Values estimated by a neural network for real and hypothetical materials

[ML-DFT (r2SCAN)] Pt(VO4)(OH) [P-1]: formation energy per atom including spin-orbit coupling = -1.5 eV per atom
[ML-DFT (r2SCAN)] NaLi2P [Fm-3m]: polaron mass for holes = 0.9 mₑ